Estimates, from a fitted model

# ML-estimated IP [eV]; ML-estimated bulk modulus [GPa]; ML-estimated forbidden gap [eV]; ML-estimated thermal conductivity [W/(m K)]; ML-estimated shear modulus [GPa]
Ca5AlCN2Cl3: 3.7 60 2.12 2.11 38